Estimates, from a fitted model

Columns: ML-estimated volume per atom [Å³]; ML-estimated formation energy [eV/at.]
GaN0.93As0.07: 12.03, -0.66
CeErO3 (Pnma, #62): 14.70, -3.9
SrMgCa(PO4)2: 12.28, -3.2
CsNb5Al2O16: 14.23, -3.0
Nd2Ba4Dy2Ga2Te13: 34.5, -1.5
CuInSe4Si: 24.2, -0.56
Fe2Si4Mo: 12.52, -0.37
LiBa4(BP2)3: 25.3, -0.9
Tm0.04Y0.96P: 22.7, -1.8
YbGe2: 20.8, -0.61
PrTi2NiGe2: 18.00, -0.76
Ho3Si3S10F: 21.3, -1.7
Cd3H2CSeS8: 20.6, -0.30
RbNaSi4Hg2Cl2O10: 15.68, -2.3
RbMnAsO3F3: 14.97, -2.3
Ag2F5B5SeNCl2: 16.24, -1.5
LiSbSe3Sr: 26.2, -1.2
HoFe4Bi8: 23.4, -0.04
Pb12Sb9O20F29 (I4/m, #87): 15.01, -2.0
NdSbO4: 13.46, -2.7
P-62m LiLaGe: 23.6, -0.73
La4S3O4: 19.73, -3.2
Cs2FeBi2F10: 18.11, -2.6
GaI3Br6: 37.3, -0.47
C7H8FAlAs3O2: 12.62, -0.35
Li3Ta3V2O12: 10.78, -2.9
TbH2SeO5F: 11.74, -1.9
Sr2Si2Al2O9 (Pbcn, #60): 12.35, -3.4
Ba2MgN2: 22.3, -0.70
LiH6SeC3O6: 10.02, -0.9
Sr5P3: 30.5, -1.1
Li6RbAu2ClO6: 14.00, -1.6